Estimates for ideal, clean interfaces

orthorhombic HfSi(001) deposited on monoclinic TiO(001) by estimated r2SCAN+rVV10 → interface separation energy 2.3 J m⁻²
tetragonal MgF<sub>2</sub>(101) deposited on rhombohedral CsICl<sub>2</sub>(01-12) by estimated r2SCAN+rVV10 → interface separation energy 0.27 J m⁻²
hexagonal Zr(0001) deposited on CuAu-I-type MnPt(001) by estimated r2SCAN+rVV10 → interface separation energy 4.16 J m⁻²
tetragonal BaO<sub>2</sub>(110) deposited on cubic AlSb(111)B by estimated r2SCAN+rVV10 → interface separation energy 1.29 J m⁻²
P63/mmc Er(0001) on I-42d ZnCN2(110) by estimated r2SCAN+rVV10 (remark: this method failed a lab check: work of separation) → interface separation energy 2.04 J m⁻²
Fm-3m Rb2Se(110) on I-42d CuAlSe2(110) by estimated r2SCAN+rVV10 → interface separation energy 0.84 J m⁻²
cubic CoGa(110) deposited on tetragonal CuGaSe<sub>2</sub>(110) by estimated r2SCAN+rVV10 (remark: this method failed a lab check: work of separation) → interface separation energy 1.15 J m⁻²
cubic pyrochlore Ca<sub>2</sub>Nb<sub>2</sub>O<sub>7</sub>(110) deposited on cubic CuCl(110) by estimated r2SCAN+rVV10 → interface separation energy 0.48 J m⁻²
monoclinic MgV<sub>2</sub>O<sub>6</sub>(001) deposited on trigonal BaMg<sub>2</sub>Sb<sub>2</sub>(0001) by estimated r2SCAN+rVV10 → interface separation energy 0.53 J m⁻²
bct In(001) deposited on cubic Laves phase YNi<sub>2</sub>(110) by estimated r2SCAN+rVV10 → interface separation energy 2.64 J m⁻²
tetragonal CrO<sub>2</sub>(110) deposited on hexagonal ZrB<sub>2</sub>(10-11) by estimated r2SCAN+rVV10 → interface separation energy 3.05 J m⁻²
cubic ZrRh<sub>3</sub>(111) deposited on ilmenite-type CaSnO<sub>3</sub>(0001) by estimated r2SCAN+rVV10 (remark: this method failed a lab check: work of separation) → interface separation energy 1.32 J m⁻²
cubic FeNi<sub>3</sub>(111) deposited on rhombohedral InF<sub>3</sub>(01-12) by estimated r2SCAN+rVV10 (remark: this method failed a lab check: work of separation) → interface separation energy 1.04 J m⁻²
Pm-3m VTc(110) on Cmcm InVO4(001) by estimated r2SCAN+rVV10 (remark: this method failed a lab check: work of separation) → interface separation energy 2.74 J m⁻²
D019 Ti<sub>3</sub>Al(0001) deposited on SiO<sub>2</sub>(101) [I-42d] by estimated r2SCAN+rVV10 (remark: this method failed a lab check: work of separation) → interface separation energy 2.81 J m⁻²
TiSi<sub>2</sub>(001) [Fddd] deposited on rhombohedral RbTbSe<sub>2</sub>(10-14) by estimated r2SCAN+rVV10 (remark: this method failed a lab check: work of separation) → interface separation energy 0.79 J m⁻²
P63/mmc Mg(0001) on I4/mmm In(001) by estimated r2SCAN+rVV10 → interface separation energy 1.13 J m⁻²
Cu3Au-type NbIr<sub>3</sub>(111) deposited on tetragonal Ba<sub>4</sub>Sb<sub>2</sub>O(101) by estimated r2SCAN+rVV10 (remark: this method failed a lab check: work of separation) → interface separation energy 1.74 J m⁻²
cubic YZn(111) deposited on Cu3Au-type HfIr<sub>3</sub>(111) by estimated r2SCAN+rVV10 → interface separation energy 3.79 J m⁻²
P-3m1 Co2AlSi2(01-11) on Pnma Sb2Se3(100) by estimated r2SCAN+rVV10 (remark: this method failed a lab check: work of separation) → interface separation energy 1.07 J m⁻²
F-43m AlSb(100) on F-43m LiAlSi(110) by estimated r2SCAN+rVV10 → interface separation energy 0.98 J m⁻²
cubic Sc<sub>3</sub>InN(110) deposited on cubic TmAu(111) by estimated r2SCAN+rVV10 → interface separation energy 2.47 J m⁻²
P-43m Cu3TaSe4(100) on Cmc21 Cs2Se3(010) by estimated r2SCAN+rVV10 → interface separation energy 0.7 J m⁻²
orthorhombic Ag<sub>2</sub>O<sub>3</sub>(010) deposited on orthorhombic Bi<sub>2</sub>GeO<sub>5</sub>(100) by estimated r2SCAN+rVV10 → interface separation energy 1.5 J m⁻²